Predictions of a model fitted to DFT for real and hypothetical materials (not calculations)

| compound | space group | case | theory | remark | result |
|---|---|---|---|---|---|
| WV6BiLa4O22 | P1 | - | ML-HSE06 hybrid DFT | - | estimated E_gap 1.9 eV |
| BaSi2O2N2 | Pbcn | Ge on N's site | ML-r2SCAN with HSE06 band edges | further charges may be stable | (0/−) thermodynamic transition level above the valence band edge 2.8 eV |
| non-crystalline HfGeSbTe (atomic ratio Hf:Ge:Sb:Te = 17:21:13:49) | - | - | ML-r2SCAN+rVV10 | a learned potential made the glass | E 32 GPa |
| non-crystalline Sn22.1Zr8.1B3.7O66 | - | - | ML-r2SCAN with HSE06's shift | a learned potential made the glass; this method failed a lab check | estimated Tauc bandgap Eg 3.2 eV |
| Mn10O11 | P-1 | - | ML-HSE06 hybrid DFT | - | electronic contribution to the dielectric constant 5.2 |
| InTl2ScO6 | Cc | v_Tl migration, ion charge: 3, path: the easiest | ML-HSE06 on a learned potential's paths | - | migration barrier 1.6 eV |
| YGa contact to AlGaN2 (000-1) | - | - | ML-r2SCAN meta-GGA | - | γ_int 0.7 J m-2 |
| AgMg2AlTe4 | I-42m | Ag and Mg on each other's sites, charge: 0 | ML-r2SCAN+rVV10 | - | E_f (close antisite pair) 0.4 eV |
| Ga3Na4Ge3O12Br | P-43n | for T = 300 K | ML-r2SCAN meta-GGA | - | lattice thermal conductivity κ_pure of isotopically pure material 3 W/m·K |
| Ca | Im-3m | single tungsten impurity atom | ML-r2SCAN meta-GGA | - | heat of solution ΔH_sol from the pure element 2.3 eV |
| In3AsO7 | Cmcm | - | ML-r2SCAN+rVV10 | - | formation energy -1.7 eV atom⁻¹ |
| NaEuPtO3 | C2/m | (001) surface | ML-r2SCAN meta-GGA | - | specific surface energy 0.6 J m-2 |
| AuIn2 (111)/ML BiOBr junction | - | - | ML-r2SCAN+rVV10 | - | unrelaxed work of adhesion 0.3 J m-2 |
| non-crystalline La24.7Hf9.9Al3.4O62 | - | - | ML-r2SCAN+rVV10 | a learned potential made the glass | ΔEf -3.7 eV atom⁻¹ |
| NbSe2/ML phosphorene junction | - | - | ML-r2SCAN+rVV10 | - | unrelaxed work of adhesion 0.3 J m-2 |
| Al2CdSiP4 | I-42m | - | ML-r2SCAN meta-GGA | - | static dielectric constant κ 11 |
| non-crystalline SnAsSbSe (atomic ratio Sn:As:Sb:Se = 24:52:6:18) | - | - | ML-r2SCAN+rVV10 | a learned potential made the glass | E 34 GPa |
| Ni3Si contact to GaSb (001) | - | - | ML-r2SCAN meta-GGA | - | γ_int 1.1 J m-2 |
| Ba2P2O7 | C2/c | - | ML-r2SCAN meta-GGA | - | directionally averaged lattice thermal conductivity κl at room temperature for a monoisotopic composition (Peierls–Boltzmann equation, r2SCAN) 1.3 W/m·K |
| VN (100)/ML HfS2 junction | - | - | ML-r2SCAN+rVV10 with HSE06 band edges | this method failed a lab check | barrier height ΦBn 0.3 eV |
| Rh4Zr3V | Pmmm | - | ML-r2SCAN meta-GGA | - | Drude plasma energy ħΩ_p 3.5 eV |
| KNd(SeO3)2 | Pna21 | - | ML-r2SCAN meta-GGA | - | directionally averaged lattice thermal conductivity κl at room temperature for a monoisotopic composition (Peierls–Boltzmann equation, r2SCAN) 0.9 W/m·K |
| PbYGe | Cmcm | - | ML-r2SCAN meta-GGA | - | formation energy -0.6 eV atom⁻¹ |
| Cs3KZn2Sn2 | Pm | - | ML-r2SCAN meta-GGA | - | electron effective mass m* 0.9 m₀ |